formula; space group; theory; estimated band-gap energy [eV]
UAg2Sc2Te6; C2/m; ML-HSE06 hybrid DFT; 1.23
ZrKPS5; C2/m; ML-HSE06 hybrid DFT; 2.75
MgAs2O6; P-31m; an ML model of an optimally tuned hybrid with spin-orbit coupling; 6.57
C7H6CdPS2; Pna2_1; ML-HSE06 hybrid DFT; 3.76
MgAs4S3Br; P-1; ML-HSE06 hybrid DFT; 2.18
Ga3IrB4O12; P-1; ML-HSE06 hybrid DFT; 4.30
InBe2LiK3F9; P3m1; ML-HSE06 hybrid DFT; 5.43
CdLiTeCl; I2_12_12_1; ML-HSE06 hybrid DFT; 2.63
In3TlSi2F12; C2/m; ML-DD-RSH-CAM with spin-orbit coupling; 5.14
CrScY2S6; P2_1/c; ML-HSE06 hybrid DFT; 2.16
Al2Sr3N4; Pnma; ML-HSE06 hybrid DFT; 3.17
MgLu24Ca11O48; Imm2; ML-HSE06 hybrid DFT; 4.89
cadmium gallium telluride; Pc; ML-G0W0 with spin-orbit coupling; 1.88
CdAlSbTe; Pca21; ML-DD-RSH-CAM with spin-orbit coupling; 1.90
C14H20N2O4; C2/c; ML-HSE06 hybrid DFT; 4.33
K4Pu3PaS8; R-3m; ML-HSE06 hybrid DFT; 0.00
GaRaLiF6; P312; ML-HSE06 hybrid DFT; 8.38
Hf3Hg4Te10; I4/mmm; ML-HSE06 hybrid DFT; 0.21
Ba2SrTa2FeO9; C2/m; ML-HSE06 hybrid DFT; 2.27
UCsSe3; Cmcm; ML-G0W0 with spin-orbit coupling; 1.29
La4Si3; P-43m; ML-HSE06 hybrid DFT; 0.00
calcium hexafluorozirconate; Fm-3m; ML-HSE06 hybrid DFT; 9.31
RuNb2O6; Pbcn; ML-HSE06 hybrid DFT; 1.91
SrCeGe2O7; C2; ML-HSE06 hybrid DFT; 4.14